Estimates, from a fitted model

Each compound, then its ML-estimated linear expansion coefficient [10⁻⁶/K]
Ti3Si0.2Ge0.8C2: 9
PdCr2O4: 6.5
Mn2Mo2O7: 8
RbAlSiO4: 12
Mo2ZnSe4S: 10
Rb4Pb0.9Be0.1O3: 26
Ti2LiN: 10
W3Ga: 6.1
BaMn2P1.9As0.1: 15
Na0.94Ti0.88Ni0.12O2: 13
Sn6PbTe10 (#154): 18
N2Nb: 5.0
Y4Ge3O12: 4.9
Ni2SiS4 (#62): 13
Li0.25Mg0.75: 32
Zr2SeB (P63/mmc): 8
AlPbTaO6: 4.6
Zn2CO4: 10
Al0.64Zr0.36Ru: 9
HfBr4: 29
Mo2NbAlIr2: 7.0
Ga9In4N13: 4.5
Ba2Ca3Cl2O4: 17
Hg0.97Cd0.03S: 14
SnIn2ZnSe6: 10
Ni0.1Zn0.9O: 5.6
Sn0.25Si0.75: 3.8
Nb6Mn3CeKS20: 12
ZnSr2P2 (#36): 13
Sb0.99Bi0.01Br3: 33
Nb6Si2B: 7.9
Mn1.4Ge2.6: 18